Estimates for ideal, clean interfaces

We ran ML-estimated r²SCAN+rVV10 on Fm-3m NaI(100) on R-3m SrNiF6(11-20) and found that its work of separation (WoS) is 0.73 J/m². We ran ML-estimated r²SCAN+rVV10 on ZrTe(10-11) with a Pd2Si(10-10) overlayer and found that its work of separation (WoS) is 2.68 J/m². We ran ML-estimated r²SCAN+rVV10 on Pb(001) on ZrO2(−111) (baddeleyite structure) (remark: this method failed a lab check: a work of adhesion's change between two substrates) and found that its interfacial cleavage energy is 0.45 J/m². We ran ML-estimated r²SCAN+rVV10 on cubic TaN(100) with a ThTe(110) overlayer and found that its work of separation (WoS) is 1.67 J/m². When a Co(0001)/wurtzite-type ZnO(10−10) stack is calculated with ML-estimated r²SCAN+rVV10 (remark: this method failed a lab check: a work of adhesion's change between two substrates), the interfacial cleavage energy is 1.76 J/m². When a V(110)/TiSi2(010) (C49 type) stack is calculated with ML-estimated r²SCAN+rVV10 (remark: this method has passed no lab check, and failed one on pairs that react), the interfacial cleavage energy is 5 J/m². We ran ML-estimated r²SCAN+rVV10 on ZrB2(0001) with a LaMg(111) overlayer and found that its work of separation (WoS) is 4.2 J/m². We ran ML-estimated r²SCAN+rVV10 on LaMg3(100) with a Ni2Si(001) overlayer and found that its work of separation (WoS) is 3.03 J/m². We ran ML-estimated r²SCAN+rVV10 on NaErS2(10-14) with a BiInO3(100) overlayer and found that its work of separation (WoS) is 0.97 J/m². We ran ML-estimated r²SCAN+rVV10 on ZnSe(111)A with a ZrTe2(0001) overlayer (remark: this method failed a lab check: work of separation) and found that its work of separation (WoS) is 0.35 J/m². We ran ML-estimated r²SCAN+rVV10 on I41md NbP(101) on P213 PdGa(111) and found that its work of separation (WoS) is 3.05 J/m². When TaNi3(100) with a Ti2AlC(0001) overlayer is calculated with ML-estimated r²SCAN+rVV10, the work of separation (WoS) is 4.99 J/m². When Pm-3m TaIr3(100) on Pmmn TaNi3(010) is calculated with ML-estimated r²SCAN+rVV10, the work of separation (WoS) is 5.37 J/m². When an Au(001)/monazite-type LaPO4(001) stack is calculated with ML-estimated r²SCAN+rVV10 (remark: this method failed a lab check: a work of adhesion's change between two substrates), the interfacial cleavage energy is 0.67 J/m². We ran ML-estimated r²SCAN+rVV10 on P42/mnm CoF2(100) on P42/mnm MgF2(100) and found that its work of separation (WoS) is 1.72 J/m². We ran ML-estimated r²SCAN+rVV10 on an Ir(001)/BN(0001) (layered boron nitride type) stack (remark: this method failed its lab check) and found that its interfacial cleavage energy is 0.57 J/m². When P21/c Ca3WO6(001) on R-3m NaErS2(10-14) is calculated with ML-estimated r²SCAN+rVV10, the work of separation (WoS) is 1.36 J/m². When Li2CN2(100) with a MgV2O6(10-1) overlayer is calculated with ML-estimated r²SCAN+rVV10, the work of separation (WoS) is 1.01 J/m². We ran ML-estimated r²SCAN+rVV10 on a Pt(001)/orthorhombic perovskite-type NaTaO3(010) stack (remark: this method failed a lab check: a work of adhesion's change between two substrates) and found that its interfacial cleavage energy is 0.98 J/m². We ran ML-estimated r²SCAN+rVV10 on LaOCl(001) with a PdTe(10-10) overlayer (remark: this method failed a lab check: work of separation) and found that its work of separation (WoS) is 0.27 J/m². When CuBS2(110) with a Pt(111) overlayer is calculated with ML-estimated r²SCAN+rVV10 (remark: this method failed a lab check: work of separation), the work of separation (WoS) is 1.73 J/m². When ScGe2(021) with a Co2Si(100) overlayer is calculated with ML-estimated r²SCAN+rVV10, the work of separation (WoS) is 3.95 J/m². When a Sr(111)/rhombohedral oxyfluoride-type YOF(0001) stack is calculated with ML-estimated r²SCAN+rVV10 (remark: this method failed a lab check: a work of adhesion's change between two substrates), the interfacial cleavage energy is 0.53 J/m². We ran ML-estimated r²SCAN+rVV10 on LiZn(100) with a Ti3AlC(111) overlayer and found that its work of separation (WoS) is 2.46 J/m². We ran ML-estimated r²SCAN+rVV10 on ZnCl2(010) with a BaO(100) overlayer and found that its work of separation (WoS) is 0.78 J/m². We ran ML-estimated r²SCAN+rVV10 on P6/mmm HfB2(0001) on C2/m Nb6C5(110) and found that its work of separation (WoS) is 4.58 J/m². We ran ML-estimated r²SCAN+rVV10 on LaB6(111) with a Cr(100) overlayer and found that its work of separation (WoS) is 2.07 J/m². When NbIr3(100) with a CuAl(001) overlayer is calculated with ML-estimated r²SCAN+rVV10, the work of separation (WoS) is 5.82 J/m². We ran ML-estimated r²SCAN+rVV10 on As(0001) with a WN(0001) overlayer and found that its work of separation (WoS) is 2.15 J/m². When Pm-3m ScAl3(111) on P-3m1 CaMg2As2(0001) is calculated with ML-estimated r²SCAN+rVV10 (remark: this method failed a lab check: work of separation), the work of separation (WoS) is 0.96 J/m². When Na2O(110) with a TmNiSb(110) overlayer is calculated with ML-estimated r²SCAN+rVV10, the work of separation (WoS) is 1.33 J/m². When rhombohedral Al2O3(0001) with an YbSi2(11-20) overlayer is calculated with ML-estimated r²SCAN+rVV10 (remark: this method failed a lab check: work of separation), the work of separation (WoS) is 1.6 J/m².